Estimates for ideal, clean interfaces

cubic Ir(111)/rhombohedral ZrCl2(0001) was studied in ML-predicted r2SCAN+rVV10 (remark: this method failed a lab check: work of separation), where its work of separation per unit area equals 0.4 J m⁻².
P63mc GaN(11-20) on Pnma Sr2Si(001) was studied in ML-predicted r2SCAN+rVV10, where its work of separation per unit area equals 1.2 J m⁻².
C40 NbGe2(0001)/cubic PdCu3(100) was studied in ML-predicted r2SCAN+rVV10, where its work of separation per unit area equals 3.29 J m⁻².
bcc Li(110)/tetragonal Y2BiO2(001) was studied in ML-predicted r2SCAN+rVV10, where its work of separation per unit area equals 1.91 J m⁻².
ZnO(10−10) covered by Ni(111) was studied in ML-predicted r2SCAN+rVV10 (remark: this method failed a lab check: a work of adhesion's change between two substrates), where its interface separation energy equals 1.97 J m⁻².
Within ML-predicted r2SCAN+rVV10, hexagonal Pm(0001)/cubic MgAu(100) is found to have a work of separation per unit area of 2.63 J m⁻².
Within ML-predicted r2SCAN+rVV10, P-62m Pd2Ge(11-21) on I-42d AgGaTe2(110) (remark: this method failed a lab check: work of separation) is found to have a work of separation per unit area of 1.07 J m⁻².
Within ML-predicted r2SCAN+rVV10, R3c BiFeO3(11-20) on Fm-3m K2Te(110) is found to have a work of separation per unit area of 1.06 J m⁻².
Within ML-predicted r2SCAN+rVV10, rock-salt TbTe(100)/hexagonal AlB2(0001) is found to have a work of separation per unit area of 1.72 J m⁻².
Within ML-predicted r2SCAN+rVV10, MoB(112) covered by Os(0001) (remark: this method has passed no lab check, and failed one on pairs that react) is found to have an interface separation energy of 5.32 J m⁻².
Fd-3m YIr2(111) on P6/mmm FeSn(0001) was studied in ML-predicted r2SCAN+rVV10, where its work of separation per unit area equals 4.01 J m⁻².
cubic MgPd(110)/MAX-phase Ti2AlN(0001) was studied in ML-predicted r2SCAN+rVV10, where its work of separation per unit area equals 3.67 J m⁻².
fluorite-type NiSi2(111)/cubic NdB6(111) was studied in ML-predicted r2SCAN+rVV10, where its work of separation per unit area equals 1.57 J m⁻².
tetragonal CdZnTe2(100) [zincblende (110)]/tetragonal HgCdTe2(100) [zincblende (110)] was studied in ML-predicted r2SCAN+rVV10, where its work of separation per unit area equals 0.78 J m⁻².
Ti(0001) on B-ended NbB2(0001) (aluminium diboride structure) was studied in ML-predicted r2SCAN+rVV10 (remark: this method has passed no lab check, and failed one on pairs that react), where its interface separation energy equals 7.16 J m⁻².
hexagonal Co(10-11)/rock-salt NaI(110) was studied in ML-predicted r2SCAN+rVV10 (remark: this method failed a lab check: work of separation), where its work of separation per unit area equals 0.76 J m⁻².